Estimated by a model fitted to DFT

hexagonal Pt2Si3 (0001)/rhombohedral RbLaS2 (0001) stack by ML-estimated r²SCAN+rVV10 (remark: this method failed a lab check: work of separation) -> work of separation 0.3 J/m²
hexagonal V2AlC (0001)/monoclinic MgWO4 (110) stack by ML-estimated r²SCAN+rVV10 (remark: this method failed a lab check: work of separation) -> work of separation 2.2 J/m²
η′-Cu6Sn5 (100)/Chevrel-phase Mo3Te4 (11-20) stack by ML-estimated r²SCAN+rVV10 -> work of separation 1 J/m²
tetragonal LaCuOS (001)/tetragonal Ba2SnO4 (001) stack by ML-estimated r²SCAN+rVV10 -> work of separation 1.5 J/m²
hexagonal ScB2 (11-20)/cubic LaRu2 (100) stack by ML-estimated r²SCAN+rVV10 -> work of separation 4.2 J/m²
fcc Ag (100)/orthorhombic Rb2PtS2 (011) stack by ML-estimated r²SCAN+rVV10 (remark: this method failed a lab check: work of separation) -> work of separation 0.5 J/m²
orthorhombic Cu2SnTe3 (101)/cubic LuMg (100) stack by ML-estimated r²SCAN+rVV10 -> work of separation 2.6 J/m²
cubic YB6 (111)/trigonal PtSe2 (0001) stack by ML-estimated r²SCAN+rVV10 -> work of separation 0.7 J/m²
β-W (110)/fluorite-type PrH2 (110) stack by ML-estimated r²SCAN+rVV10 -> work of separation 2.8 J/m²
β-W (110)/monoclinic MoO2 (10-1) stack by ML-estimated r²SCAN+rVV10 -> work of separation 3 J/m²
Im-3m Mo(100) on F-43m CdTe(110) by ML-estimated r²SCAN+rVV10 (remark: this method failed a lab check: work of separation) -> work of separation 2.1 J/m²
Ima2 Ba2In2O5(100) on C2/c Li3TaO4(001) by ML-estimated r²SCAN+rVV10 -> work of separation 1.8 J/m²